# Neural-network predictions for possibly hypothetical materials (not calculations)

At the ML-r2SCAN+rVV10 level, ScGeCa (P2/m, No. 10) shows an estimated band gap of 0.00 eV. At the ML-r2SCAN+rVV10 level, C$_9$H$_7$ClB$_2$ (P$\bar{1}$, No. 2) shows a hole mass of 5.9 m_e. According to ML-r²SCAN, the (22$\bar{1}$) surface of Al$_3$O$_5$H (Cc, No. 9) has a surface energy of 1.75 J/m². According to ML-r2SCAN+rVV10, the VN(100)/PtSe$_2$ monolayer junction has a unrelaxed work of separation of 0.81 J/m². According to ML-r²SCAN, K-doped hcp-Co at 550 K has a free energy of segregation to grain boundaries of -1.75 eV. According to ML-r²SCAN, a neutral N vacancy in CuGa32Pd3N36 (P3m1) (N-rich) has a formation energy of 0.23 eV. According to ML-r2SCAN+rVV10 with HSE06 band edges, α-Ta(110)/cubic CoAl$_2$O$_4$(100) (remark: this method failed a lab check) has an electron barrier of 2.48 eV. At the ML-r2SCAN+rVV10 with HSE06 band edges level, tetragonal Sn(110)/rhombohedral CaPtF$_6$(01$\bar{1}$2) (remark: this method failed a lab check) shows an electron barrier of 1.04 eV. At the ML-r2SCAN+rVV10 level, the (112) surface of La14GaSnAs4N4 (P-4m2) shows a work function of 2.65 eV. At the ML-r2SCAN+rVV10 level, amorphous Al$_{0.57}$Ca$_{0.22}$Ba$_{0.21}$O$_{0.514}$N$_{0.514}$ (remark: a learned potential made the glass) shows a density of 3.76 g/cm³. According to ML-HSE06, amorphous (SiO$_2$)$_{0.726}$(La$_2$O$_3$)$_{0.159}$(Ta$_2$O$_5$)$_{0.064}$(Al$_2$O$_3$)$_{0.051}$ (remark: a learned potential made the glass) has an estimated gap with tail states of 5.56 eV. According to ML-r2SCAN+rVV10, the (001) surface of GeF$_4$ (I4/mmm, No. 139) (from the bulk band edges) has an ionization potential of 11.04 eV. At the ML-r²SCAN level, Li$_2$CsSb (R$\bar{3}$m, No. 166) shows a static dielectric constant of 10.8. According to ML-r2SCAN+rVV10 with HSE06 band edges, cubic Laves phase NdPt$_2$(110)/rhombohedral KLaTe$_2$(01$\bar{1}$2), coincidence cell 2 (remark: this method failed a lab check; 4f levels left out) has an electron barrier of 0.66 eV. At the ML-r2SCAN+U level, SrTiSnWO6 (Fmmm) shows a mean electron effective mass of 0.96 electron masses. According to ML-r²SCAN, the (0001) surface of Mg4TaN4 (R-3m) has a work function of 3.80 eV. According to ML-r2SCAN+rVV10, without spin-orbit coupling, over all directions, ordered ZnSnAs$_{1.5}$P$_{0.5}$ (P$\bar{1}$, No. 2) has a mean electron effective mass of 0.064 electron masses. According to ML-r2SCAN with HSE06's shift, amorphous Si$_{0.82}$La$_{0.18}$O$_{1.057}$N$_{0.569}$ (remark: a learned potential made the glass; this method failed a lab check) has an estimated Tauc gap of 5.08 eV. According to ML-r2SCAN+rVV10, ζ-Fe2N-type W$_2$C(101) deposited on cubic BaZrO$_3$(100) (remark: this method failed a lab check) has a work of separation of 2.54 J/m². According to ML-HSE06 + SOC, an In$_{0.0625}$Al$_{0.9375}$As$_{0.4375}$Sb$_{0.5625}$/AlAs$_{0.375}$Sb$_{0.625}$ heterostructure (substrate: GaAs$_{0.25}$Sb$_{0.75}$(001)) (remark: this method failed a lab check) has an electron barrier from the first layer into the second of -0.01 eV. At the ML-r²SCAN level, a neutral Al-site vacancy ($\mathrm{V_{Al}}$) in AlZn$_2$Zr$_3$ (P4/mmm, No. 123) (Al-rich growth conditions) shows a formation energy of 2.49 eV. At the ML-r2SCAN with hybrid band edges level, the Si–amorphous Zr$_{0.7}$La$_{0.3}$O$_{1.13}$N$_{0.48}$ interface (remark: a learned potential made the glass; this method failed a lab check) shows an electron barrier of 0.99 eV. At the ML model of the study of adsorption in HSE06+D4 (starting from r2SCAN's structures) level, the (10$\bar{1}$0) surface of Ca$_2$Sr$_4$Ge$_3$O$_9$ (P6$_3$cm, No. 185) shows an adsorption energy of S by HSE06+D4 of -0.99 eV. According to ML-r²SCAN, NbGdNaKO$_5$ (P4/nmm, No. 129) has a shear modulus of 41.5 GPa. At the ML-r2SCAN+rVV10 level, amorphous (SiO$_2$)$_{0.779}$(HfO$_2$)$_{0.168}$(B$_2$O$_3$)$_{0.053}$ (remark: a learned potential made the glass) shows a formation energy of -3.02 eV/atom. According to ML-HSE06 + SOC, a Si$_{0.09375}$Ge$_{0.90625}$/Si heterostructure (substrate: Zn$_{0.875}$Cd$_{0.125}$Se(001)) (remark: this method failed a lab check) has a hole barrier from the first layer into the second of 0.52 eV. At the ML-r2SCAN+rVV10 level, Co-terminated CoSi(111) (FeSi type) with a Ba(110) overlayer (remark: this method failed a lab check) shows a work of separation of 2.26 J/m². According to ML-r²SCAN, Nb on Ga2AsP(001) has an interface energy of -0.09 J/m². At the ML-r2SCAN+rVV10 level, the NbSe$_2$/h-BN monolayer junction shows a unrelaxed work of separation of 0.27 J/m². According to ML-r2SCAN+rVV10, the Co(0001)/MoSi$_2$N$_4$ monolayer junction has a unrelaxed work of separation of 0.46 J/m². According to ML-r2SCAN with HSE06 band edges, a substitutional As impurity at the S site ($\mathrm{As_{S}}$) in Ir$_2$GaBiS$_6$ (P2$_1$/m, No. 11) (remark: further charges may be stable) has a transition level above valence band (0/-1) of 0.06 eV. According to ML-r2SCAN+rVV10, Bi4HgS7 (Cm) has a mean electron effective mass of 0.32 electron masses.